Estimated by a model fitted to DFT

monoclinic hafnium oxide, Be_Hf-Zr_Hf; ML-estimated HSE06 (remark: shallow levels aren't counted); transition level ε(+1/0) measured from the VBM 0.72 eV